Machine-learning estimates, not calculations

| compound | method | W_sep [J m⁻²] |
|---|---|---|
| cubic ruthenium aluminide (110)/H-phase Ti2AlN(0001) junction | estimated r²SCAN+rVV10 | 5.3 |